# Output of a DFT surrogate for possibly hypothetical materials (not simulated directly)

Ti6CoRh (I4/mmm), Rh and Ti on each other's sites, charge: 0 / ML-r²SCAN / energy to exchange two nearby atoms 0.82 eV
NpH12Sn8O6 (P-1) / ML-r2SCAN+rVV10 / mean electron effective mass 4.3 electron masses
In₀.₆₂₅Al₀.₃₇₅As₀.₂₅P₀.₇₅/ZnSe heterostructure, pseudomorphic on AlAs₀.₅P₀.₅(001) / ML-HSE06+SOC (remark: this method failed a lab check) / electron barrier from the first layer into the second -0.07 eV
KNbO3/K0.5Ag0.5NbO3 on KNbO3(001) / an ML model of a dielectric-dependent hybrid+SOC (remark: this method failed a lab check) / electron barrier from the first layer into the second 0.05 eV
amorphous Si88B7P5 oxide / ML-r²SCAN (remark: a learned potential made the glass) / static dielectric constant 3.77
AuGa₂ (R3m) / ML-r²SCAN / shear modulus 21.3 GPa
rhombohedral Ge₄As₂Te₇ (0001) deposited on tetragonal CuGaS₂ (101) / ML-r2SCAN+rVV10 with HSE06 band edges / valence offset (film less substrate) 0.82 eV
Ca₃MgSi₃ (Cmcm) / ML-r²SCAN / predicted band gap 0.00 eV
Cr₂V₂O₂(BO₄)(PO₄) (C2), (1 0 2̄) surface / ML-r²SCAN / surface energy 1.11 J/m²
Ba6Bi2Te3O18 (Immm) / ML-GGA-PBEsol / shear modulus 55 GPa
β-Ga₁.₇₅In₀.₂₅O₃/β-Al₁.₂₅In₀.₂₅Ga₀.₅O₃ heterostructure, pseudomorphic on β-Ga₂O₃(2̄01) / an ML model of a dielectric-dependent hybrid+SOC (remark: this method failed a lab check) / hole barrier from the first layer into the second 0.28 eV
Cs₂FeHfO₄ (Pc) / ML-HSE / electronic permittivity 3.22